ML estimates for known or invented materials:

When F replacing Se in Te₂Se (P6₃mc) is calculated with ML-hybrid DFT (HSE06) (remark: further charges may be stable), the (+1/0) thermodynamic transition level above the valence band edge is 0.78 eV.